Calculated results with some random noise added

approximate HSE06 predicts that Zr interstitial [+4] in wurtzite GaN (remark: In r2SCAN a form with the displaced host atom further from the guest, or the host further rearranged, lies up to 0.2 eV below the lowest compact form) has a hopping barrier for long-range diffusion (within the (0 0 1) plane) of 1.96 eV.